Machine-learning estimates for materials that may not exist (not first-principles results):

Task: estimate the ML-r2SCAN+rVV10 with HSE06 band edges result for a Ca(111) coating on Nb2O5(111).
Answer: electron Schottky barrier 0.24 eV

Q: What does ML-r2SCAN+rVV10 with HSE06 band edges give for a Sc(0001) coating on SrHfO3(001)?
A: The electron Schottky barrier is 0.83 eV.

Q: What does ML-r2SCAN+rVV10 with HSE06 band edges give for Os(0001) on Y2SiO5(001) (X2 oxyorthosilicate structure)?
A: The electron Schottky barrier is 3.58 eV.

Q: What does ML-r2SCAN+rVV10 with HSE06 band edges give for CuZn(110) on ZnF2(110) (rutile structure)?
A: The electron Schottky barrier is 1.33 eV.

Task: estimate the ML-r2SCAN+rVV10 with HSE06 band edges result for a Co(0001) coating on Zr-terminated SrZrO3(101).
Answer: electron Schottky barrier 2.15 eV

Q: What does ML-r2SCAN+rVV10 with HSE06 band edges give for a Hf(0001) coating on ZrSiO4(100)?
A: The electron Schottky barrier is 1.55 eV.

Task: estimate the ML-r2SCAN+rVV10 with HSE06 band edges result for an In(101) coating on CaCO3(10−14).
Answer: electron Schottky barrier 3.27 eV

Q: What does ML-r2SCAN+rVV10 with HSE06 band edges give for a Re(0001) coating on Sr-terminated SrSnO3(010)?
A: The electron Schottky barrier is 0.14 eV.

Task: estimate the ML-r2SCAN+rVV10 with HSE06 band edges result for an Al3Sc(111) coating on LaScO3(010).
Answer: electron Schottky barrier 2.31 eV

Q: What does ML-r2SCAN+rVV10 with HSE06 band edges give for a CuAu(101) coating on CaO(001)?
A: The electron Schottky barrier is 3.16 eV.

Task: estimate the ML-r2SCAN+rVV10 with HSE06 band edges result for an Os(0001) coating on Li2CO3(001).
Answer: electron Schottky barrier 4.59 eV

Q: What does ML-r2SCAN+rVV10 with HSE06 band edges give for a Pb(111) coating on KCl(001)?
A: The electron Schottky barrier is 2.89 eV.

Q: What does ML-r2SCAN+rVV10 with HSE06 band edges give for a Cd(0001) coating on CaMoO4(112)?
A: The electron Schottky barrier is 0.54 eV.

Q: What does ML-r2SCAN+rVV10 with HSE06 band edges give for an Al(001) coating on tetragonal zirconia-structured ZrO2(001)?
A: The electron Schottky barrier is 0.86 eV.

Task: estimate the ML-r2SCAN+rVV10 with HSE06 band edges result for Zr(0001) on CaF2(111) (fluorite structure).
Answer: electron Schottky barrier 2.54 eV

Task: estimate the ML-r2SCAN+rVV10 with HSE06 band edges result for Ir(001) on NaF(001) (rock salt structure).
Answer: electron Schottky barrier 4.92 eV